ML-r2SCAN meta-GGA predicts that intermetallic CaIr2Be3 in P6/mmm (remark: probably metallic, and in good metals electrons carry most of the heat) has a κ_min of 0.94 W/mK. ML-r2SCAN meta-GGA gives intermetallic Ca2Au3Y5 in P-4m2 an imaginary part of the interband dielectric function at 1.25 eV of 25.0. ML-r2SCAN+rVV10 gives yttrium cobalt arsenide (YCo2As3) in Cmcm a magnitude of the spin polarization at the Fermi level of 3.9 %. ML-r2SCAN meta-GGA gives Hf2Al3 in Fdd2 a product of resistivity and mean free path of 19.2 ×10⁻¹⁶ Ω m². ML-HSE06 hybrid DFT gives Cd4TeSe2S in I-42m an estimated min. direct gap of 1.53 eV. ML-r2SCAN meta-GGA predicts that NbZn4In in Cmcm has a reflectivity at 450 nm of 51.9 %. ML-r2SCAN+rVV10 gives intermetallic BaSrAgBi2 in I-4m2 a reflectivity at 650 nm of 36.7 %. ML-r2SCAN+rVV10 predicts that Pt(100) deposited on BeTe(100) has a shortest interatomic distance across the interface of 2.28 Å. ML-r2SCAN+U predicts that cesium manganese nitride (Cs2MnN4) in C2/m has an estimated hydrostatic deformation potential of the lowest direct gap (dE/d ln V) of -0.05 eV. ML-r2SCAN+rVV10 gives YCo2P3 in P21 a FM stabilisation energy against the most favourable competing order of 3 meV per magnetic atom. ML-r2SCAN+U predicts that barium thallium chromium oxide (Ba3Tl2CrO9) in P-3m1 has a d ln μ/d ln V of the magnetic moment μ of 0.65. ML-HSE06 hybrid DFT predicts that Cu11P6O26 in P-1 has a birefringence of 0.102. ML-r2SCAN meta-GGA gives Sr5Ca5Pt4O18 in P321 a κ_min of 1.03 W/mK. ML-r2SCAN meta-GGA gives Ga8Sb4AsP3 in Pna21 a r2SCAN band gap before spin-orbit correction of 0.84 eV. ML-r2SCAN meta-GGA gives intermetallic YPd5Hg4 in I4/mmm a volume-normalised absorption cross-section of a small spherical particle in water over 400–700 nm of 19.6 μm²/μm³. ML-r2SCAN meta-GGA gives Sc2YGe6F6 in Cmm2 an average elastic wave velocity vm of 3.07 km/s. ML-r2SCAN meta-GGA gives IrCaSO6 in P-31c a vibrational contribution to the free energy at 600 K of -13 meV atom⁻¹. ML-HSE06 hybrid DFT predicts that potassium dysprosium bromide (K2DyBr5) in P1 (remark: 4f levels left out) has an estimated min. direct gap of 5.39 eV. ML-r2SCAN+rVV10 shifted to the HSE06 gap predicts that CdCa2GeSO4 in I-4 has an absorption threshold for vertical transitions at α = 10 μm⁻¹ of 4.50 eV. ML-r2SCAN meta-GGA predicts that PPdInO6 in P312 has a birefringence of 0.343. ML-r2SCAN+rVV10 gives TmCsSiO4 in P212121 (remark: 4f levels left out) a first-order pressure coefficient of the electronic gap of 88 meV/GPa. ML-r2SCAN+rVV10 shifted to the HSE06 gap gives thallium yttrium lanthanum sulfide (Tl4Y3LaS8) in R-3m an index of refraction at 589 nm for light polarized perpendicular to the c-axis of 2.73. ML-r2SCAN meta-GGA predicts that copper cobalt selenide (Cu3CoSe4) in I-42m has a ρ × λ (best axis) of 15.6 ×10⁻¹⁶ Ω m². ML-r2SCAN+rVV10 predicts that In3AgSb2O2 in P-4m2 has a largest frequency gap in the phonon band structure of 49 cm^-1.